Machine-learning estimates, not calculations

crystal  case  method  remark  +3/+2 thermodynamic level (from VBM) [eV]
wurtzite AlN  Fe on Al's site next to Mo on Al's site  ML-HSE06  shallow levels aren't counted  0.77